Machine-learning estimates, not calculations

Pt(001) on ReO3(110) (rhenium trioxide structure) by ML-estimated r2SCAN+rVV10 (remark: this method has passed no lab check, and failed one on pairs that react) -> interface separation energy 0.75 J/m2
Pm3̄m CuAu₃(111) covered by Fm3̄m Ir(111) by ML-estimated r2SCAN+rVV10 -> work of separation per unit area 3.31 J/m2
Ba(110)–ZnO(112̄0) (wurtzite type) interface by ML-estimated r2SCAN+rVV10 (remark: this method failed a lab check: a work of adhesion's change between two substrates) -> interface separation energy 1.51 J/m2
Pnma Ni2Si(100) on P4/mbm YB4(001) by ML-estimated r2SCAN+rVV10 -> work of separation per unit area 3.54 J/m2
Pnma Cr₃C(011) covered by Im3̄m Fe(110) by ML-estimated r2SCAN+rVV10 -> work of separation per unit area 5.27 J/m2
Pnma LaInO₃(100) covered by Fd3̄m ZnAl₂O₄(110) by ML-estimated r2SCAN+rVV10 -> work of separation per unit area 2.89 J/m2
Pnma SrY₂O₄(101) covered by Im3̄m Na(110) by ML-estimated r2SCAN+rVV10 (remark: this method failed a lab check: work of separation) -> work of separation per unit area 0.65 J/m2
P4/mbm YB4(001) on P4/nmm ZrSiS(001) by ML-estimated r2SCAN+rVV10 -> work of separation per unit area 1.72 J/m2
I4/m Nb₅Te₄(110) covered by I4/mmm NbPd₃(101) by ML-estimated r2SCAN+rVV10 -> work of separation per unit area 2.41 J/m2
F4̄3m BP(110) covered by Pm3̄m SmRh(100) by ML-estimated r2SCAN+rVV10 (remark: this method failed a lab check: work of separation) -> work of separation per unit area 3.19 J/m2
Pm-3m YAg(100) on P4/mmm CuAu(110) by ML-estimated r2SCAN+rVV10 -> work of separation per unit area 3.24 J/m2
P63/mmc Pm(0001) on I-42d CuGaS2(101) by ML-estimated r2SCAN+rVV10 (remark: this method failed a lab check: work of separation) -> work of separation per unit area 2.58 J/m2